Formula  Symmetry  Case  Theory  Remark  Result
titanium tantalum zinc carbide (Ti2TaZnC)  P4/mmm  (1 0 0) facet  ML-DFT-r2SCAN  -  surface energy 2.2 J/m2
thallium aluminum fluoride (Tl2AlF5)  Cmcm  -  ML-DFT-r2SCAN  -  formation energy -2.9 eV/atom
amorphous Mg20.3Ti9.5Ba6.6Ta5O58.5  -  -  ML-r²SCAN+rVV10  a learned potential made the glass  formation energy -3.1 eV/atom
cesium technetium sulfide (Cs4Tc6S13)  C2/c  -  ML-r²SCAN+rVV10  -  hole mass 2.5 m_e
ZrMgSi2O7  C2  -  ML-DFT-r2SCAN  -  hole mass 3.2 m_e
SiO2 (110) (I-42d) deposited on B4C (010) (Cm)  -  -  ML-r²SCAN+rVV10  this method failed a lab check  work of separation 2.8 J/m²
Ir (111)/BaO (001) interface  -  -  ML-r²SCAN+rVV10 with HSE06 band edges  -  electron barrier 2.1 eV
Cr (110)/BeO (11−20) interface  -  -  ML-r²SCAN+rVV10 with HSE06 band edges  -  electron barrier 4.8 eV
B3As2P  Cmc2_1  beryllium substitutional on boron  an ML model of the study of a defect (r²SCAN, against HSE06's band edges)  further charges may be stable  defect's formation energy in mid-gap, under the growth that favours it 0.3 eV
Mn3Li6SrSiN8  C2  -  ML-DFT-r2SCAN  -  shear modulus 62 GPa
ThSe (100) (Fm-3m)/Bi4Si3O12 (100) (I-43d) stack  -  -  ML-r²SCAN+rVV10 with HSE06 band edges  this method failed a lab check  electron barrier 1.6 eV
Sc-Pd-Pt-Bi compound ScPdPtBi  F-43m  paired Pd-on-Pt and Pt-on-Pd antisites, charge: 0  ML-DFT-r2SCAN  -  energy to exchange two nearby atoms 0.1 eV
mercury aluminum selenide (HgAl2Se4)  I-4  selenium-on-mercury antisite  ML-DD-RSH-CAM  further charges may be stable  transition level above valence band (0/-1) 2.0 eV
willemite (Zn2SiO4)  -  -  ML-DFT-HSE06  without LO-TO splitting  highest zone-center phonon frequency 995 cm-1
C9H14BrN  P2_1  (0 0 1) facet  ML-r²SCAN+rVV10  -  ionization energy 5.6 eV
magnesium scandium aluminum sulfide (MgScAlS4)  Imma  (0 1 3) facet  ML-r²SCAN+rVV10  -  ionization energy 6.0 eV